Re2P deposited on Si(110), with B segregation / ML-r2SCAN with HSE06 band edges (remark: this method failed a lab check) / φBn 0.61 eV